Within ML-r²SCAN+rVV10, monoclinic Cu3ZnSe4 (Cm, no. 8) is found to have a compression modulus of 75 GPa.
rhombohedral Ti2Tl4VF14 (R3, no. 146) was studied in ML-DFT-r2SCAN, where its compression modulus equals 24.5 GPa.